# Predictions of a model fitted to DFT for possibly hypothetical materials (not simulated directly)

With ML-r2SCAN+rVV10, we obtain for the (110) surface of BaTe2 in C2/m a mean tensile surface stress (τ11 + τ22)/2 of 0.3 N/m.
Calculations on the orthorhombic P2O5(100) surface in Pnma with ML-r2SCAN+rVV10 yield a mean tensile surface stress (τ11 + τ22)/2 of 0.5 N/m.
With ML-DFT-r2SCAN, we obtain for the orthorhombic Zr2MoC3(010) surface in Pnma a mean tensile surface stress (τ11 + τ22)/2 of 2.4 N/m.
With ML-DFT-r2SCAN, we obtain for the hexagonal IrIn(0001) surface in P6/mmm a mean tensile surface stress (τ11 + τ22)/2 of 2.3 N/m.
With ML-r2SCAN+rVV10, we obtain for the monoclinic C12H10N4(10-1) surface in P21/c a mean tensile surface stress (τ11 + τ22)/2 of 0.1 N/m.
With ML-r2SCAN+rVV10, we obtain for the (010) surface of CaLa3Y2Se6 in C2/m a mean tensile surface stress (τ11 + τ22)/2 of 1.0 N/m.
Calculations on the (001) surface of LiBaSb in Pnma with ML-r2SCAN+rVV10 yield a mean tensile surface stress (τ11 + τ22)/2 of 0.1 N/m.
With ML-DFT-r2SCAN, we obtain for the orthorhombic SrPd3Rh3(010) surface in Pmmn a mean tensile surface stress (τ11 + τ22)/2 of 1.2 N/m.
Calculations on the monoclinic Ag2Cr3Hf4Si3O24(110) surface in C2 with ML-DFT-r2SCAN yield a mean tensile surface stress (τ11 + τ22)/2 of 0.8 N/m.
With ML-DFT-r2SCAN, we obtain for the orthorhombic LaScAu(100) surface in Pnma a mean tensile surface stress (τ11 + τ22)/2 of 1.1 N/m.
Calculations on the (010) surface of Li3Sr2TaN4 in P21/c with ML-DFT-r2SCAN yield a mean tensile surface stress (τ11 + τ22)/2 of 0.5 N/m.
With ML-DFT-r2SCAN, we obtain for the rhombohedral Mo3S2(10-10) surface in R-3c a mean tensile surface stress (τ11 + τ22)/2 of -0.1 N/m.
Calculations on the (110) surface of IrSi2 in Cmce with ML-DFT-r2SCAN yield a mean tensile surface stress (τ11 + τ22)/2 of 0.5 N/m.
With ML-DFT-r2SCAN, we obtain for the (102) surface of LuMnAsO in P4/nmm a mean tensile surface stress (τ11 + τ22)/2 of 1.3 N/m.
Calculations on the triclinic CuCa(SeO4)2(010) surface in P-1 with ML-DFT-r2SCAN yield a mean tensile surface stress (τ11 + τ22)/2 of 0.7 N/m.
Calculations on the (100) surface of Na2PdO2 in Immm with ML-DFT-r2SCAN yield a mean tensile surface stress (τ11 + τ22)/2 of 1.0 N/m.
Calculations on the orthorhombic Ba2SrZr3O9(110) surface in Cmm2 with ML-DFT-r2SCAN yield a mean tensile surface stress (τ11 + τ22)/2 of 0.1 N/m.
With ML-DFT-r2SCAN, we obtain for the (101) surface of YCu2Si2 in I4/mmm a mean tensile surface stress (τ11 + τ22)/2 of 0.7 N/m.
With ML-DFT-r2SCAN, we obtain for the (10-12) surface of MnHfZn4 in P6/mmm a mean tensile surface stress (τ11 + τ22)/2 of 1.4 N/m.
With ML-DFT-r2SCAN, we obtain for the monoclinic BaMn(PO4)2(20-1) surface in C2/m a mean tensile surface stress (τ11 + τ22)/2 of 0.8 N/m.
With ML-r2SCAN+U, we obtain for the triclinic CeSc2O4Cl(001) surface in P-1 a mean tensile surface stress (τ11 + τ22)/2 of 0.1 N/m.
Calculations on the monoclinic Mg2Si2SbP3(100) surface in C2 with ML-DFT-r2SCAN yield a mean tensile surface stress (τ11 + τ22)/2 of 1.0 N/m.
With ML-DFT-r2SCAN, we obtain for the (20-1) surface of Ba2Cu(AsO4)2 in C2/m a mean tensile surface stress (τ11 + τ22)/2 of 0.2 N/m.
With ML-DFT-r2SCAN, we obtain for the orthorhombic BaZn2(211) surface in Imma a mean tensile surface stress (τ11 + τ22)/2 of 0.5 N/m.